Estimates, from a fitted model

Table. ML-estimated elastic modulus E [GPa].
Rh3C = 244
Te(RhSi)2 = 150
Zr0.98Y0.02O1.971 = 236
Ca0.85Sr0.15NiGe2O6 = 146
Ho2Pb2O7 = 190
NaAl0.98Ga0.02Si = 55
CaSm2Al2O7 = 260
zirconium pyroarsenate [#205] = 109
LiCo0.94Mg0.06PO4 = 123
Dy5Co5Al12Fe4Ge6 = 181
Cd0.9Rh0.1 = 69
Mn2.93Ge1.07N0.86 = 188
Ti0.36Ta0.43F0.0126V0.1974C = 498
As2Ca0.45Co1.92Ni0.55 = 149
Mn0.2Cr2.8Si = 332
HoBiO3 = 115
Ta0.2O0.8 = 95
Ti2Cl3 = 48.6
HoPdGe0.95Ga0.05 = 135
CGe2Hf3 = 228
YFe1.89Mn0.11Si2 [#139] = 182
Zr2Te0.05Ge0.95O = 179
B2Hf0.55Nb0.45 = 559
Te2Ir0.9603Rh0.0097 = 120
Zr3Dy5 = 62
GeO = 74
Mn3.3Ge0.7 = 163
AlCd2Fe2 [#65] = 107
Si3SnTe4 = 39.6
Al0.8Co6.29Ni0.03W0.88 = 264
MnZnB = 213
Al2.8699In0.0586Ni2.0495Fe0.022 = 229